Surrogate-model predictions

According to surrogate r2SCAN, vacancy-assisted diffusion of substitutional Cl on C sites in carborundum (SiC) [F-43m] (3C, q = 0) has a migration barrier of 3.83 eV. At the estimated r2SCAN level, W migration by the interstitial mechanism in GaN [P63mc] (wurtzite, charge +6) shows a migration barrier of 2.13 eV. According to surrogate HSE06, the Zn$_{Si}$-Hf$_{Si}$ complex in elemental silicon (Si) (remark: shallow levels aren't counted) has a transition level below conduction band (-1/-2) of 0.19 eV. At the estimated HSE06 level, Si migration by the interstitial mechanism in HfO2 [P21/c] (monoclinic, charge 0) shows a migration barrier of 2.32 eV.